Approximate values from a learned model

ML-r2SCAN meta-GGA predicts that monoclinic Pb$_{12}$Au$_3$SeS$_6$O$_2$ in P2/m, #10 has a plasmonic quality −ε1/ε2 at 633 nm of 0.0.
ML-r2SCAN meta-GGA gives orthorhombic Zr$_6$Al$_5$Cu in Immm, #71 a plasmonic quality −ε1/ε2 at 633 nm of 0.1.